Machine-learning estimates, not calculations

Compound, Functional, Remark, Work of separation [J/m²]
Fm-3m Ag(100) on Fddd TiSi2(111), estimated r²SCAN+rVV10, -, 1.8
bcc W(111) deposited on CaTiO₃(010), estimated r²SCAN+rVV10, this method failed a lab check: work of separation, 2.56
Ta₂N(0001) deposited on Nb₂AlC(0001), estimated r²SCAN+rVV10, -, 5.99
monoclinic MoO₂(100) deposited on Cr₂AlC(0001), estimated r²SCAN+rVV10, -, 2.98
Cu₂SnTe₃(010) deposited on Cu₂ZnSiTe₄(103), estimated r²SCAN+rVV10, this method failed a lab check: work of separation, 0.33
hexagonal NbN(101̄2) deposited on Ba₃P₄(010), estimated r²SCAN+rVV10, this method failed a lab check: work of separation, 1.95
Gd₂BiO₂(103) deposited on Mo₂N(100), estimated r²SCAN+rVV10, -, 1.97
Nb₅Ge₃(101) deposited on MgSiAs₂(100), estimated r²SCAN+rVV10, this method failed a lab check: work of separation, 2.54
Fm-3m LaMg3(111) on Pnma GdAlO3(110), estimated r²SCAN+rVV10, this method failed a lab check: work of separation, 1.86
ZrC(100) deposited on K₂PtS₂(001), estimated r²SCAN+rVV10, this method failed a lab check: work of separation, 0.36
Sr₂Nb₅O₉(001) deposited on TiB(001), estimated r²SCAN+rVV10, -, 3.5
P-1 HfZrO4(001) [baddeleyite (001)] on Fd-3m Y2Ti2O7(100), estimated r²SCAN+rVV10, -, 2.06
BaSnF₆(011̄2) deposited on MgNb₂O₆(010), estimated r²SCAN+rVV10, -, 0.73
Fe₄N(110) deposited on Sn(110), estimated r²SCAN+rVV10, -, 2.33
Mg(101̄1) deposited on PdHg(110), estimated r²SCAN+rVV10, -, 2.15
Hf₅Ge₃(101̄0) deposited on ZnSnP₂(110), estimated r²SCAN+rVV10, this method failed a lab check: work of separation, 2.77
LaSb(100) deposited on Ca(111), estimated r²SCAN+rVV10, -, 1.19
LaOF(001) deposited on WS₂(0001), estimated r²SCAN+rVV10, -, 0.44
cubic C(110) deposited on As₂Se₃(010), estimated r²SCAN+rVV10, -, 1.05
Cs₂ZrCl₆(110) deposited on HfS₃(001), estimated r²SCAN+rVV10, -, 0.17
Pm-3m PdCu3(111) on P63/mmc NiAs(10-10), estimated r²SCAN+rVV10, -, 2.24
Ti₃B₄(001) deposited on FeAs₂(001), estimated r²SCAN+rVV10, this method failed a lab check: work of separation, 3.06
Ca₂Ta₂O₇(100) deposited on SnO(001), estimated r²SCAN+rVV10, -, 0.52
Ti₅Si₃(101̄0) deposited on tetragonal ZrO₂(100), estimated r²SCAN+rVV10, this method failed a lab check: work of separation, 2.87
ScNiBi(110) deposited on CdSnAs₂(110), estimated r²SCAN+rVV10, -, 1.88
YNi₂(110) deposited on TaTe₂(201̄), estimated r²SCAN+rVV10, -, 1.87
ZrIr₃(100) deposited on Zr₃O(101̄1), estimated r²SCAN+rVV10, -, 5.33
Ga(111) deposited on CoGe₂(110), estimated r²SCAN+rVV10, -, 2.52
SrCl₂(111) deposited on CoCr₂O₄(100), estimated r²SCAN+rVV10, -, 1.04
Pd(111) on Ta-ended Ta2N(0001) (ε-Fe2N structure), estimated r²SCAN+rVV10, "this method has passed no lab check, and failed one on pairs that react", 5.62
MnGa(001) deposited on BaB₂Se₆(001), estimated r²SCAN+rVV10, this method failed a lab check: work of separation, 1.92
Pnma SrRuO3(010) on Im-3 IrP3(100), estimated r²SCAN+rVV10, this method failed a lab check: work of separation, 2.44